ML estimates for known or invented materials (not first-principles results).

formula & space group & theory & Young's modulus [GPa] \\
\hline
tetragonal Ag2CuBiTe4 & I-4, no. 82 & ML-DFT-r2SCAN & 25 \\
cubic KAg6Te3Pb2W3 & Pm-3m, no. 221 & ML-r²SCAN+rVV10 & 55 \\
cubic Zr2Co6C & Fm-3m, no. 225 & ML-DFT-r2SCAN & 255 \\
La2GaPO6 & P21/c & ML-DFT-r2SCAN & 161 \\
tetragonal Na4Al2SbTe2Br3 & P-4m2, no. 115 & ML-r²SCAN+rVV10 & 31 \\
monoclinic Na3Li2Hf3AgO9 & C2/c, no. 15 & ML-DFT-r2SCAN & 134 \\
monoclinic NaTb8Ag3Sb6As2 & C2/m, no. 12 & ML-r²SCAN+rVV10 & 97 \\
rhombohedral Sn4BC2N & R-3m, no. 166 & ML-DFT-r2SCAN & 119 \\
rhombohedral Cu4Al4PSe6Br & R3m, no. 160 & ML-DFT-r2SCAN & 74 \\
Mg8Ga4Cd & I4/mmm & ML-DFT-r2SCAN & 50 \\
orthorhombic K2FeSb & Cmcm, no. 63 & ML-DFT-r2SCAN & 22 \\
triclinic Cu3Ni8AlO16 & P-1, no. 2 & ML-r²SCAN+U & 203 \\